Surrogate-model predictions

When mobile interstitial Ta, q = +2 in SiC in F-43m (3C) is calculated with estimated r2SCAN, the rate-limiting migration barrier is 1.9 eV.